Rough figures, taken from calculations and perturbed at random

1. HfO2 (Pca21), interstitial B diffusion, polar orthorhombic, charge +3: approximate r2SCAN migration energy (along [0 0 1]) 0.65 eV